Surrogate-model predictions for possibly hypothetical materials (not calculations)

| Formula | Method | Remark | Result |
|---|---|---|---|
| interface of AlGaAs (18.75% Al) with Si grown on GaAs(001) | ML-HSE06 + spin-orbit coupling | this method failed a lab check | ΔEv (Al0.1875Ga0.8125As relative to Si) 0.00 eV |
| interface of In0.1875Ga0.8125As0.6875P0.3125 with AlGaAs (50% Al) grown on GaAs0.75P0.25(001) | ML-HSE06 + spin-orbit coupling | this method failed a lab check | ΔEv (In0.1875Ga0.8125As0.6875P0.3125 relative to Al0.5Ga0.5As) 0.19 eV |
| interface of InAs with In0.4375Al0.1875Ga0.375As0.375P0.625 grown on InP(001) | ML-HSE06 + spin-orbit coupling | this method failed a lab check | ΔEv (InAs relative to In0.4375Al0.1875Ga0.375As0.375P0.625) 0.37 eV |
| interface of In0.1875Ga0.8125As0.1875Sb0.8125 with In0.875Ga0.125As0.5P0.5 grown on GaSb(001) | ML-HSE06 + spin-orbit coupling | this method failed a lab check | ΔEv (In0.1875Ga0.8125As0.1875Sb0.8125 relative to In0.875Ga0.125As0.5P0.5) 0.57 eV |
| Si0.15625Ge0.84375/Si0.8125Ge0.1875 on Si0.25Ge0.75(001) | ML-HSE06 + spin-orbit coupling | this method failed a lab check | ΔEv (Si0.15625Ge0.84375 relative to Si0.8125Ge0.1875) 0.40 eV |
| In0.375Ga0.625As0.8125P0.1875/GaAs0.75P0.25 on GaAs(001) | ML-HSE06 + spin-orbit coupling | this method failed a lab check | ΔEv (In0.375Ga0.625As0.8125P0.1875 relative to GaAs0.75P0.25) 0.13 eV |
| interface of GaAsP (43.75% P) with ZnSSe (87.5% Se) grown on AlP(001) | ML-HSE06 + spin-orbit coupling | this method failed a lab check | ΔEv (GaAs0.5625P0.4375 relative to ZnS0.125Se0.875) 0.75 eV |
| interface of AlGaAs (18.75% Al) with InGaAs (25% In) grown on GaAs(001) | ML-HSE06 + spin-orbit coupling | this method failed a lab check | ΔEv (Al0.1875Ga0.8125As relative to In0.25Ga0.75As) -0.21 eV |
| interface of GaAsSb (37.5% Sb) with MgS grown on InAs(001) | ML-HSE06 + spin-orbit coupling | this method failed a lab check | ΔEv (GaAs0.625Sb0.375 relative to MgS) 2.38 eV |
| interface of SiGe (25% Ge) with Si0.03125Ge0.84375Sn0.125 grown on Si(001) | ML-HSE06 + spin-orbit coupling | this method failed a lab check | ΔEv (Si0.75Ge0.25 relative to Si0.03125Ge0.84375Sn0.125) -1.02 eV |
| interface of AlSb with InAlSb (6.25% In) grown on InP(110) | ML-HSE06 + spin-orbit coupling | this method failed a lab check | ΔEv (AlSb relative to In0.0625Al0.9375Sb) -0.05 eV |
| interface of In0.125Ga0.875As0.375Sb0.625 with InAlAs (6.25% In) grown on GaAs(001) | ML-HSE06 + spin-orbit coupling | this method failed a lab check | ΔEv (In0.125Ga0.875As0.375Sb0.625 relative to In0.0625Al0.9375As) 1.38 eV |